Machine-learning estimates, not calculations

Crystal & Theory & Work of separation [J/m²] \\
\hline
Fm-3m VN(100) on Pm-3m ErMg(100) & estimated r²SCAN+rVV10 & 2.65 \\
Pd$_3$P$_2$S$_8$(0001)/Ca$_3$SiO(110) junction & estimated r²SCAN+rVV10 & 0.99 \\